Properties predicted by machine learning for materials that may not exist (not first-principles results)

1. Si0.7Al0.24Ti0.06O1.88 glass: an ML model of a learned potential density ρ 2.30 g cm⁻³
2. potassium contact to AlGaN2 (000-1): ML-r²SCAN with HSE06 band edges (remark: this method failed a lab check) n-SBH 3.31 eV